Estimated by a model fitted to DFT

Compound, System, Method, Reaction energy gain for Sn_C(0) + Cr_i(0) → Sn_C–Cr_i(0) [eV]
beta-SiC, Sn on C's site next to interstitial Cr, ML-HSE06, 0.43